Neural-network predictions (not calculations)

1. Fe1 In2 Mn1 O6 [R3m, No. 160], at 300 K: ML-r2SCAN+U four phonon percent of heat carrying phonons scattering 5.9
2. Al7 B1 Sb8 [F-43m, No. 216], at 300 K: ML-r2SCAN+rVV10 four phonon percent of heat carrying phonons scattering 14.1
3. Mg1 Ni1 O8 P2 Sr1 [P-1, No. 2], at 300 K: ML-r2SCAN+U four phonon percent of heat carrying phonons scattering 9.7
4. In8Fe4Se3S12O [P-1], at 300 K: ML-r²SCAN four phonon percent of heat carrying phonons scattering 13.1
5. Ba1 Ca2 Ge1 O1 [P2_12_12_1, No. 19], at 300 K: ML-r²SCAN four phonon percent of heat carrying phonons scattering 9.1
6. ordered Cd0.5Hg0.5S [Pna2_1, No. 33], at 300 K: ML-r²SCAN four phonon percent of heat carrying phonons scattering 37.2
7. Ba3 In2 P4 [C2/c, No. 15], at 300 K: ML-r²SCAN four phonon percent of heat carrying phonons scattering 9.1
8. As1 Ba1 Cd1 F1 [R3, No. 146], at 300 K: ML-r²SCAN four phonon percent of heat carrying phonons scattering 7.8
9. InAlVF6 [P312], at 300 K: ML-r2SCAN+U four phonon percent of heat carrying phonons scattering 26.0
10. Bi1 K1 Nb2 O7 [Pmc2_1, No. 26], at 300 K: ML-r²SCAN four phonon percent of heat carrying phonons scattering 12.3
11. Ca6 O8 Zr1 [Fm-3m, No. 225], at 300 K: ML-r²SCAN four phonon percent of heat carrying phonons scattering 4.08
12. Am2 Mo1 O6 [Pc, No. 7], at 300 K: ML-r²SCAN four phonon percent of heat carrying phonons scattering 6.2
13. Ir2 O12 Sr6 Zn1 [Pc, No. 7], at 300 K: ML-r²SCAN four phonon percent of heat carrying phonons scattering 11.2
14. B3 Cs1 Ga2 Li2 O9 [P2/c, No. 13], at 300 K: ML-r²SCAN four phonon percent of heat carrying phonons scattering 19.8
15. Mo1 O4 Sn1 [C2/m, No. 12], at 300 K: ML-r2SCAN+U four phonon percent of heat carrying phonons scattering 3.13
16. Mn4BiTe2Se [P2/m], at 300 K: ML-r2SCAN+rVV10 four phonon percent of heat carrying phonons scattering 11.9
17. Cu1 O18 Sr10 Tc1 Te2 [I4/mmm, No. 139], at 300 K: ML-r²SCAN four phonon percent of heat carrying phonons scattering 19.1
18. Cd1 Cu1 Ge1 Li1 Se4 [I-4, No. 82], at 300 K: ML-r2SCAN+rVV10 four phonon percent of heat carrying phonons scattering 17.7
19. MgTmO3 [P63cm], at 300 K: ML-r2SCAN+U four phonon percent of heat carrying phonons scattering 3.41
20. Ag1 In1 Mg2 Te4 [I-42m, No. 121], at 300 K: ML-r2SCAN+rVV10 four phonon percent of heat carrying phonons scattering 27.4
21. Al4 O12 Ra1 Sb2 [I4/m, No. 87], at 300 K: ML-r²SCAN four phonon percent of heat carrying phonons scattering 3.80
22. Y9AlSe5S8N4 [C2/m], at 300 K: ML-r2SCAN+rVV10 four phonon percent of heat carrying phonons scattering 10.0
23. TaOI3 [C2/m], at 300 K: ML-r2SCAN+rVV10 four phonon percent of heat carrying phonons scattering 15.3
24. Al1 As1 O6 Ru1 [P4_2nm, No. 102], at 300 K: ML-r2SCAN+U four phonon percent of heat carrying phonons scattering 2.04
25. ScAuO3 [P42/ncm], at 300 K: ML-r²SCAN four phonon percent of heat carrying phonons scattering 6.1
26. TmOBr [P4/nmm], at 300 K: ML-r2SCAN+rVV10 four phonon percent of heat carrying phonons scattering 11.7
27. Gd2 O2 S1 [P1, No. 1], at 300 K: ML-r²SCAN four phonon percent of heat carrying phonons scattering 3.52
28. Bi2 Co1 F11 Zn2 [Amm2, No. 38], at 300 K: ML-r2SCAN+U four phonon percent of heat carrying phonons scattering 16.9
29. C1 F2 La2 [P-3m1, No. 164], at 300 K: ML-r²SCAN four phonon percent of heat carrying phonons scattering 7.0
30. Fe1 I9 Ni2 Tl3 [I4_1/acd, No. 142], at 300 K: ML-r2SCAN+U+rVV10 four phonon percent of heat carrying phonons scattering 18.2
31. ScBiSe3 [R3m], at 300 K: ML-r2SCAN+rVV10 four phonon percent of heat carrying phonons scattering 6.3
32. Cu4NiSi2Se7 [P1], at 300 K: ML-r²SCAN four phonon percent of heat carrying phonons scattering 11.6